crystal	space group	system	theory	remark	result
Sr2As7I	P213	H(i)	an ML model of the study of a defect (r2SCAN, against HSE06's band edges)	further charges may be stable	defect formation energy (DFE) with E_F at the center of the band gap, under defect-favoring growth conditions 1.50 eV
YAl2Sb3	Cc	Sb on Y's site, in the growth that favours it most	ML-r2SCAN+rVV10 with HSE06 band edges	further charges may be stable	defect formation energy E^f for a mid-gap Fermi level 1.25 eV
Li2ZnSiSe4	I-4	H(i), in the growth that favours it most	ML-r2SCAN with HSE06 band edges	further charges may be stable	defect formation energy E^f for a mid-gap Fermi level 1.94 eV
Ag2BiScS4	P2/m	H(i)	an ML model of the study of a defect (r2SCAN, against HSE06's band edges)	further charges may be stable	defect formation energy (DFE) with E_F at the center of the band gap, under defect-favoring growth conditions 1.50 eV